Machine-learning estimates, not calculations

Calculations on an As atom occupying an O lattice site adjacent to a Be atom occupying a Hf lattice site in monoclinic hafnium dioxide with ML-HSE06 hybrid DFT yield a binding energy (positive if they attract) (Fermi level at the conduction band's bottom) of 0.62 eV.